Estimated by a model fitted to DFT

At the surrogate DFT-HSE06 level, S on O's site next to Sc on Si's site in Si2N2O (Cmc21) (remark: shallow levels aren't counted) shows a charge-state transition level (+/0) referenced to the VBM of 1.42 eV.
According to ML-predicted DFT-HSE06, a pair made of an indium dopant on an aluminum site and a zirconium dopant on an aluminum site (In_Al–Zr_Al) in AlN has a binding energy of the complex (Fermi energy at the conduction band edge, > 0 is attractive) of 0.28 eV.
According to ML-predicted DFT-HSE06, a pair made of a substitutional bismuth atom and interstitial nitrogen (Bi_Ge–N_i) in Ge has a binding energy of the complex ((Bi_Ge-N_i)^+ formed from Bi_Ge^+ + N_i^0, > 0 is attractive) of 0.35 eV.
According to ML-DFT-HSE06, a pair made of a manganese dopant on a hafnium site and interstitial hydrogen (Mn_Hf–H_i) in monoclinic HfO2 has a binding energy of the complex ((Mn_Hf-H_i)^+ formed from Mn_Hf^0 + H_i^+, > 0 is attractive) of 0.25 eV.
At the ML-predicted DFT-HSE06 level, a pair made of interstitial copper and interstitial hydrogen (Cu_i–H_i) in wurtzite BeO (remark: shallow levels aren't counted) shows a charge-state transition level (0/2−) referenced to the VBM of 8.28 eV.
According to surrogate DFT-HSE06, a pair made of a substitutional oxygen atom and interstitial sodium (O_C–Na_i) in C (Fd-3m) has a binding energy of the complex ((O_C-Na_i)^+ formed from O_C^0 + Na_i^+, > 0 is attractive) of 1.48 eV.
According to ML-DFT-r2SCAN, P migration by the interstitial mechanism in HfSiO4 (I41/amd) (zircon-type, charge +3) has a migration barrier of 1.83 eV.
At the ML-predicted DFT-HSE06 level, a pair made of a phosphorus dopant on an oxygen site and a zirconium dopant on a lanthanum site (P_O–Zr_La) in rhombohedral LaAlO3 (R-3c) shows a binding energy of the complex (neutral pair from neutral constituents, > 0 is attractive) of 3.16 eV.
At the surrogate DFT-HSE06 level, a pair made of a gallium dopant on a zirconium site and a zirconium vacancy (Ga_Zr–V_Zr) in monoclinic ZrO2 (P2_1/c) shows a binding energy of the complex (Fermi energy at the conduction band edge, > 0 is attractive) of -0.16 eV.
According to surrogate DFT-HSE06, La migration by the vacancy mechanism in Ga2O3 (C2/m) (β-phase, on Ga's site, paired with a vacancy of Ga, charge -3) has a migration barrier of 2.49 eV.
According to ML-DFT-HSE06, a pair made of a boron dopant on a germanium site and a magnesium dopant on a germanium site (B_Ge–Mg_Ge) in zinc-blende SiGe (ordered alloy) has a binding energy of the complex (Fermi energy at the valence band edge, > 0 is attractive) of 0.38 eV.
At the estimated DFT-HSE06 level, a pair made of a potassium dopant on a zirconium site and a silicon dopant on a hafnium site (K_Zr–Si_Hf) in HfZrO4 (Pc) (ordered alloy) shows a binding energy of the complex ((K_Zr-Si_Hf)^3- formed from K_Zr^3- + Si_Hf^0, > 0 is attractive) of 1.16 eV.
According to ML-predicted DFT-HSE06, a pair made of a titanium dopant on a silicon site and interstitial potassium (Ti_Si–K_i) in 4H-SiC has a binding energy of the complex (Fermi energy at the valence band edge, > 0 is attractive) of 0.39 eV.
According to estimated DFT-HSE06, a pair made of a gallium dopant on an aluminum site and a tungsten dopant on an aluminum site (Ga_Al–W_Al) in AlAs (remark: shallow levels aren't counted) has a charge-state transition level (0/−) referenced to the VBM of 1.93 eV.
At the ML-estimated DFT-HSE06 level, Li on In's site next to P on In's site in zinc-blende InP (F-43m) shows a binding energy of the complex ((Li_In-P_In)^+ formed from Li_In^- + P_In^2+, > 0 is attractive) of 0.92 eV.
At the ML-predicted DFT-HSE06 level, a pair made of a selenium dopant on a phosphorus site and a zinc dopant on a gallium site (Se_P–Zn_Ga) in GaP shows a binding energy of the complex (Fermi energy at the conduction band edge, > 0 is attractive) of 0.59 eV.
According to estimated DFT-HSE06, Ge on Y's site next to interstitial Ni in cubic Y2O3 (Ia-3) has a binding energy of the complex (neutral pair from neutral constituents, > 0 is attractive) of 1.44 eV.
According to ML-predicted DFT-HSE06, a pair made of interstitial hydrogen and interstitial oxygen (H_i–O_i) in 2H-MoS2 (remark: shallow levels aren't counted) has a charge-state transition level (+/0) referenced to the VBM of 1.01 eV.
At the ML-estimated DFT-r2SCAN level, Cu_i migration in Al2O3 (C2/m) (θ-phase, charge state 0) shows a migration barrier of 0.13 eV.
According to ML-DFT-HSE06, diffusion of calcium-site boron via calcium vacancies in CaF2 (Fm-3m) (fluorite-type, charge state -1) has a migration barrier of 1.63 eV.
According to estimated DFT-HSE06, a pair made of an arsenic dopant on a tellurium site and interstitial nitrogen (As_Te–N_i) in CdTe (remark: shallow levels aren't counted) has a charge-state transition level (+/0) referenced to the VBM of 0.36 eV.
At the estimated DFT-HSE06 level, interstitial K next to interstitial Ni in bixbyite In2O3 (Ia-3) shows a binding energy of the complex (neutral pair from neutral constituents, > 0 is attractive) of 0.08 eV.
According to ML-estimated DFT-r2SCAN, W_i migration in GeO2 (P4_2/mnm) (rutile, charge state +4) has a migration barrier of 2.06 eV.
According to ML-predicted DFT-HSE06, a pair made of an oxygen dopant on an arsenic site and interstitial iron (O_As–Fe_i) in GaAs (remark: shallow levels aren't counted) has a charge-state transition level (0/−) referenced to the VBM of 1.04 eV.
According to estimated DFT-r2SCAN, diffusion of silicon-site titanium via silicon vacancies in NiSi (Pnma) (orthorhombic) has a migration barrier of 1.7 eV.
At the surrogate DFT-HSE06 level, a pair made of an iron dopant on a tin site and a sulfur dopant on an oxygen site (Fe_Sn–S_O) in alpha-SnO (remark: shallow levels aren't counted) shows a charge-state transition level (+/0) referenced to the VBM of 0.33 eV.
At the ML-estimated DFT-HSE06 level, Ti on Si's site next to interstitial Mn in diamond cubic Si (Fd-3m) (remark: shallow levels aren't counted) shows a charge-state transition level (+/0) under the CBM of 0.11 eV.
According to ML-estimated DFT-HSE06, As on O's site next to interstitial Be in wurtzite ZnO (P63mc) has a binding energy of the complex ((As_O-Be_i)^+ formed from As_O^- + Be_i^2+, > 0 is attractive) of 1.54 eV.
According to ML-estimated DFT-HSE06, a pair made of a copper dopant on a strontium site and a tellurium dopant on an oxygen site (Cu_Sr–Te_O) in tetragonal SrTiO3 (I4/mcm) has a binding energy of the complex (neutral pair from neutral constituents, > 0 is attractive) of 1.26 eV.
At the ML-DFT-HSE06 level, a pair made of a sulfur dopant on an oxygen site and a titanium dopant on an indium site (S_O–Ti_In) in InGaZnO4 (P2/m) (ordered alloy) shows a binding energy of the complex (Fermi energy at mid-gap, > 0 is attractive) of -0.05 eV.
According to estimated DFT-HSE06, a pair made of a lanthanum dopant on a gallium site and interstitial oxygen (La_Ga–O_i) in GaN (remark: shallow levels aren't counted) has a charge-state transition level (0/2−) under the CBM of 0.75 eV.
According to surrogate DFT-HSE06, diffusion of magnesium-site niobium via magnesium vacancies in MgO (charge state -1) has a migration barrier of 3.09 eV.